# Estimates from a network trained on simulations (not calculations)

Calculations on the zircon-structured yttrium phosphate (100)–Pt3Sn(111) interface with ML-r²SCAN+rVV10 (remark: this method failed a lab check) yield an interface separation energy of 0.74 J/m2.